# Neural-network predictions for possibly hypothetical materials

When interstitial Al in Sr2La2O5 in Cmce is calculated with an ML model of the study of a defect (r²SCAN, against HSE06's band edges) (remark: further charges may be stable), the defect formation enthalpy at mid-gap EF under the growth conditions most favourable to the defect is 0.4 eV.

When a Ga-on-Zn antisite defect in rhombohedral ZnGa4Sb4Se in R3m (in the growth that favours it most) is calculated with ML-r²SCAN+rVV10 with HSE06 band edges (remark: further charges may be stable), the formation energy with the Fermi level at midgap is 0.5 eV.

We ran ML-r²SCAN with HSE06 band edges on an O-site vacancy in trigonal Ba3PaTa5O18 in P321 (in the growth that favours it most) (remark: further charges may be stable) and found that its formation energy with the Fermi level at midgap is -1.1 eV.

We ran ML-r²SCAN with HSE06 band edges on a Mo-on-Y antisite defect in rhombohedral Y6MoO12 in R-3 (in the growth that favours it most) (remark: further charges may be stable) and found that its formation energy with the Fermi level at midgap is -1.8 eV.

We ran ML-r²SCAN with HSE06 band edges on the Te self-interstitial in tetragonal Ag2HfTeO6 in P42/mnm (in the growth that favours it most) (remark: further charges may be stable) and found that its formation energy with the Fermi level at midgap is 5.1 eV.

We ran an ML model of the study of a defect (r²SCAN, against HSE06's band edges) on Sn on the S site in triclinic Li5Ba6Cu5CdGe4Si2S24 in P1 (remark: further charges may be stable) and found that its defect formation enthalpy at mid-gap EF under the growth conditions most favourable to the defect is 2.6 eV.

When Cl on H's site in C16H12FNO5S in P-1 (in the growth that favours it most) is calculated with ML-r²SCAN+rVV10 with HSE06 band edges (remark: further charges may be stable), the formation energy with the Fermi level at midgap is 1.7 eV.

When N on the O site in trigonal Sc4In2O9 in P-3c1 (in the growth that favours it most) is calculated with ML-r²SCAN with HSE06 band edges (remark: further charges may be stable), the formation energy with the Fermi level at midgap is 2.8 eV.

When Pd on the Hf site in orthorhombic Ca2HfO4 in Pbam is calculated with an ML model of the study of a defect (r²SCAN, against HSE06's band edges, with one trapped carrier's self-interaction removed) (remark: further charges may be stable), the defect formation enthalpy at mid-gap EF under the growth conditions most favourable to the defect is 0.9 eV.

We ran ML-r²SCAN+rVV10 with HSE06 band edges on Pd on the Sb site in orthorhombic BiSbO3 in Pnma (in the growth that favours it most) (remark: further charges may be stable) and found that its formation energy with the Fermi level at midgap is 1.6 eV.

When Sm vacancy in KSmP2S6 in P21 (in the growth that favours it most) is calculated with ML-r²SCAN+rVV10 with HSE06 band edges (remark: further charges may be stable), the formation energy with the Fermi level at midgap is 1.3 eV.

When an Al-site vacancy in hexagonal AlSb in P63mc (in the growth that favours it most) is calculated with ML-r²SCAN+rVV10 with HSE06 band edges (remark: further charges may be stable), the formation energy with the Fermi level at midgap is 1.8 eV.

When Be on B's site in YAl3(BO3)4 in R32 (in the growth that favours it most) is calculated with ML-r²SCAN with HSE06 band edges (remark: further charges may be stable), the formation energy with the Fermi level at midgap is 0.2 eV.

We ran ML-r²SCAN+rVV10 with HSE06 band edges on a vacancy in trigonal Te in P3121 (in the growth that favours it most) (remark: further charges may be stable) and found that its formation energy with the Fermi level at midgap is 1.0 eV.

When Mn on the Nd site in rhombohedral TlNdO2 in R-3m (in the growth that favours it most) is calculated with ML-r²SCAN with HSE06 band edges (remark: further charges may be stable), the formation energy with the Fermi level at midgap is 1.3 eV.

We ran an ML model of the study of a defect (r²SCAN+rVV10, against HSE06's band edges, with one trapped carrier's self-interaction removed) on a K-site vacancy in orthorhombic K2HfGeO5 in Cmc21 (remark: further charges may be stable) and found that its defect formation enthalpy at mid-gap EF under the growth conditions most favourable to the defect is 0.3 eV.

We ran an ML model of the study of a defect (r²SCAN, against HSE06's band edges) on an O-site vacancy in rhombohedral MgTiO3 in R3c (remark: further charges may be stable) and found that its defect formation enthalpy at mid-gap EF under the growth conditions most favourable to the defect is -0.5 eV.

When Br in an interstitial position in α-Bi2Mo3O12 is calculated with an ML model of the study of a defect (r²SCAN, against HSE06's band edges) (remark: further charges may be stable), the defect formation enthalpy at mid-gap EF under the growth conditions most favourable to the defect is 2.4 eV.

We ran ML-r²SCAN with HSE06 band edges on H in an interstitial position in orthorhombic CaGa2Se4 in Fddd (in the growth that favours it most) (remark: further charges may be stable) and found that its formation energy with the Fermi level at midgap is 1.9 eV.

When P on the S site in monoclinic Ca3Si2S4 in P21/c (in the growth that favours it most) is calculated with ML-r²SCAN with HSE06 band edges (remark: further charges may be stable), the formation energy with the Fermi level at midgap is 0.8 eV.

We ran ML-r²SCAN+rVV10 with HSE06 band edges on S on As's site in RbGe3As3 in Pnma (in the growth that favours it most) (remark: further charges may be stable) and found that its formation energy with the Fermi level at midgap is 1.2 eV.

We ran ML-r²SCAN+rVV10 with HSE06 band edges on Li on the Zn site in tetragonal AgCuZnSiTe4 in I-4 (in the growth that favours it most) (remark: further charges may be stable) and found that its formation energy with the Fermi level at midgap is -0.1 eV.

We ran ML-r²SCAN with HSE06 band edges on O vacancy in Sr7Hf(PrO3)6 in R-3 (in the growth that favours it most) (remark: further charges may be stable) and found that its formation energy with the Fermi level at midgap is -0.8 eV.

We ran ML-r²SCAN with HSE06 band edges on La on the Ca site in orthorhombic Ca2Sn (in the growth that favours it most) (remark: further charges may be stable) and found that its formation energy with the Fermi level at midgap is 0.1 eV.